Eu2Tm2Cr6NiAs11 (No. 166) by ML-r2SCAN (remark: 4f moments left out) => energetic preference for ferromagnetism over the lowest-lying alternative ordering -12 meV per magnetic atom